Estimates for ideal, clean interfaces

rock-salt MgO(100)/rhombohedral NaScO<sub>2</sub>(10-14) interface | ML-predicted r2SCAN+rVV10 | work of separation: 0.59 J/m²